At the ML-r²SCAN+rVV10 level, C3BiH9 in P-1 shows a vibrational Helmholtz free energy at 200 K of 201.0 meV atom⁻¹.